Properties predicted by machine learning for possibly hypothetical materials (not first-principles results)

Within ML-r²SCAN, Cu2SbBSe4(100) [I-4] is found to have a surface energy of 0.25 J/m2.